Surrogate-model predictions for known or invented materials (not calculations).

At the ML-r²SCAN+rVV10 level, PH13C9N6O5 in P-1 shows a m_e* of 7 m_e.
According to an ML model of a learned potential, amorphous Si60La40 oxynitride with 28% N has a mass density of 4.4 g/cm^3.
According to ML-r²SCAN, BiCuOSe in P4/nmm (remark: without LO-TO splitting) has a maximum zone-center phonon frequency (no LO-TO splitting) of 415 cm-1.
According to ML-HSE06, Mg6ScTl7Bi2Te14 in C2/m has a predicted E_g of 0.9 eV.
At the ML-r²SCAN level, Cu2PSe3 in P21 (at 300 K) shows a lattice contribution to thermal conductivity in the isotopically pure limit of 1.2 W m⁻¹ K⁻¹.
According to ML-r²SCAN, a neutral vanadium vacancy in W2VRu in Cmcm (V-rich limit) has a formation energy E_f of 3.2 eV.
At the ML-r²SCAN level, Ba3Ca2Ce2Sb2P8 in Pc shows a G-modulus of 28 GPa.
According to ML-HSE06+SOC, the Cd0.6875Zn0.3125Se/aluminum antimonide interface (substrate: GaSb(001)) (remark: this method failed a lab check) has an electron barrier from the first layer into the second layer of 1.2 eV.
According to ML-r²SCAN+rVV10, the (001) face of AgAlCl5 in C2/c has a surface formation energy of 0.1 J/m^2.
According to ML-r²SCAN+rVV10, Cs8Po2SeO11 in Cm has a G-modulus of 10 GPa.
According to ML-RPBE, the (20-1) face of Ti2Rh3Ga in C2/m has a CO adsorption energy using the revised PBE functional of Hammer, Hansen and Nørskov of -1.3 eV.
According to ML-r²SCAN, the (111) face of Cu2ZnGa in P4/mmm has a vacuum work function of 4.7 eV.